According to ML-r2SCAN meta-GGA, Cu3Ga4Mn3Pt7Y in P4/mmm has a largest on-site spin moment (sphere-integrated) of 4.04 μB.
At the ML-r2SCAN meta-GGA level, Sr<sub>2</sub>NiPt<sub>4</sub>Ga<sub>3</sub> in P-4m2 shows a reflectance dip wavelength of 472 nm.
According to ML-r2SCAN meta-GGA, PCo3Ga2 in P-3m1 has a μ<sub>0M</sub> of 0.255 T.
According to ML-r2SCAN meta-GGA, GaScBi in I4/mmm has a spectral reflectance R(λ) at 450 nm of 53.0 %.